These calculated values have been blurred a little, so none is exact

Task: estimate the approximate hybrid DFT (HSE06) result for a Fe_Ga-Ge_Ga pair in beta-Ga₂O₃.
Answer: association energy (positive if bound) for neutral defects 0.98 eV